Machine-learning estimates, not calculations

The first-neighbour pair formed by Si at a site normally held by Ga and Mo on the Ga sublattice in wurtzite GaN was studied in estimated HSE06, where its binding energy for all-neutral constituents equals 0.17 eV. Within surrogate HSE06, a nearest-neighbor pair of niobium substituting for molybdenum and a carbon atom occupying a molybdenum site in bulk 2H-MoS2 is found to have a binding energy of the neutral pair of 0.12 eV. An extra, interstitial iron atom beside a vacancy on the carbon site in 4H-SiC was studied in estimated HSE06, where its binding energy (positive if they attract) (v_C(0) + Fe_i(+1) → v_C–Fe_i(+1)) equals 2.46 eV. O replacing a C atom next to an extra, interstitial C atom in diamond was studied in ML-predicted HSE06, where its neutral-state association energy equals 5.34 eV. The Cd-on-Zr substitution immediately neighbouring As on the O sublattice in monoclinic ZrO2 was studied in surrogate HSE06, where its energy gain upon As_O(+7) + Cd_Zr(0) → As_O–Cd_Zr(+7) equals 1.64 eV. The 1NN complex of substitutional Be on the Si site with substitutional N on the Si site in diamond cubic Si (Fd-3m) was studied in estimated HSE06, where its binding energy (positive if they attract) (Be_Si(-2) + N_Si(+1) → Be_Si–N_Si(-1)) equals 1.7 eV. Within ML-r2SCAN, Bi on the N site paired with a N vacancy in TaN (WC-type) is found to have a migration energy of 5.24 eV. The Al-on-Si substitution next to Li at an interstitial site in α-quartz SiO2 (P3221) was studied in ML-estimated HSE06, where its binding energy (positive if they attract) (Al_Si(0) + Li_i(+1) → Al_Si–Li_i(+1)) equals 0.27 eV. Within surrogate HSE06, an extra F atom between lattice sites in the first coordination shell of F at an interstitial site in HfZrO4 (Pc) (an ordered alloy) is found to have a pair binding energy at total charge 0 of 1.13 eV. The W-on-Hf substitution directly beside Sn substituting for Hf in HfO2 (Pca21) was studied in ML-estimated HSE06 (remark: shallow levels aren't counted), where its +1/0 ionization level above the VBM equals 3.51 eV. Interstitially diffusing N, q = -1 in β-Ga2O3 was studied in ML-estimated r2SCAN, where its migration barrier equals 1.55 eV. The Te-on-Ge substitution as a nearest neighbour of a single Al atom replacing Ge in α-Ge was studied in estimated HSE06, where its fixed-charge binding energy for Al_Ge(-1) + Te_Ge(+2) → Al_Ge–Te_Ge(+1) equals 0.84 eV. Within ML-predicted r2SCAN, S(i) [-2] in InP (F-43m) (zinc-blende) is found to have an activation energy for migration of 1.12 eV. Within ML-predicted HSE06, a complex of the Ag_Cd substitutional defect and Ag at a site normally held by Cd at nearest-neighbour separation in zinc-blende CdTe (remark: shallow levels aren't counted) is found to have a ε(0/-1) above the valence band maximum of 0.23 eV. Within ML-HSE06, an extra Co atom between lattice sites next to substitutional Te on the O site in hexagonal La2O3 (P-3m1) (remark: shallow levels aren't counted) is found to have a transition level above valence band (-1/-3) of 5.23 eV. Within ML-estimated HSE06, the first-neighbour pair formed by Sn occupying one Al site and F occupying one O site in alpha-Al2O3 (remark: shallow levels aren't counted) is found to have a charge transition level (+2/0) below the conduction band minimum of 3.27 eV.